Predictions of a model fitted to DFT for real and hypothetical materials:

Formula, Space group, Method, Adsorption energy E_ads of H at the HSE06 level [eV]
MnNiSi (100) surface, Pnma, an ML model of the study of adsorption in HSE06 (starting from r2SCAN's structures), -0.43